{"formula": "NaBaGeTaO6", "sg": "F-43m", "case": "neutral O vacancy, O-rich", "xc": "ML-r2SCAN meta-GGA", "E_form [eV]": 5.33}
{"formula": "monoclinic Tb4Er2Tm3Nb3", "sg": "Pm, No. 6", "case": "neutral Tm-site vacancy (V_Tm), Tm-rich", "xc": "ML-r2SCAN meta-GGA", "E_form [eV]": 2.09}
{"formula": "tetragonal NaSr2BiSe", "sg": "P4/nmm, No. 129", "case": "neutral Se-site vacancy (V_Se), Se-rich", "xc": "ML-r2SCAN+rVV10", "E_form [eV]": 5.07}
{"formula": "trigonal Na10Ca2Te3Se4", "sg": "P-3m1, No. 164", "case": "neutral Se-site vacancy (V_Se), Se-rich", "xc": "ML-r2SCAN+rVV10", "E_form [eV]": 4.97}
{"formula": "orthorhombic Y4IrAl3", "sg": "Pmm2, No. 25", "case": "neutral Ir-site vacancy (V_Ir), Ir-rich", "xc": "ML-r2SCAN meta-GGA", "E_form [eV]": 2.65}
{"formula": "orthorhombic CuBSeS", "sg": "Pna21, No. 33", "case": "neutral S-site vacancy (V_S), S-rich", "xc": "ML-r2SCAN meta-GGA", "E_form [eV]": 3.02}
{"formula": "triclinic IrPtSnSiSb", "sg": "P1, No. 1", "case": "neutral Sn-site vacancy (V_Sn), Sn-rich", "xc": "ML-r2SCAN+rVV10", "E_form [eV]": 2.04}
{"formula": "orthorhombic trisodium phosphate", "sg": "Pmn21, No. 31", "case": "neutral O-site vacancy (V_O), O-rich", "xc": "ML-r2SCAN meta-GGA", "E_form [eV]": 5.18}
{"formula": "Nb2WMo", "sg": "F-43m", "case": "neutral W vacancy, W-rich", "xc": "ML-r2SCAN meta-GGA", "E_form [eV]": 3.29}
{"formula": "K3NaSn3Se8", "sg": "P4/nbm", "case": "neutral Se vacancy, Se-rich", "xc": "ML-r2SCAN+rVV10", "E_form [eV]": 1.41}
{"formula": "tetragonal Cu3AsSe4", "sg": "I-42m, No. 121", "case": "neutral As-site vacancy (V_As), As-rich", "xc": "ML-r2SCAN meta-GGA", "E_form [eV]": 1.65}
{"formula": "Sr2MnIr3Ge4", "sg": "P-4m2", "case": "neutral Ir vacancy, Ir-rich", "xc": "ML-r2SCAN meta-GGA", "E_form [eV]": 1.09}